ML-DFT-r2SCAN predicts that rhombohedral SnAg2Sr4 [R-3m] has a lowest plasmon of 9.2 eV. ML-DFT-r2SCAN gives tetragonal ZnPt9Zr2 [P4/mmm] a lowest plasmon of 18.1 eV.